Approximate values from a learned model (not calculations)

According to ML-r2SCAN with HSE06 band edges, ScPd2Ga on top of Si(001) (remark: this method failed a lab check) has an n-SBH of 0.34 eV.

According to ML-r2SCAN+rVV10 on a learned potential's paths, O migration by the interstitial mechanism in Mg3SnO (Pm-3m) (path: the easiest) has a migration energy of 0.86 eV.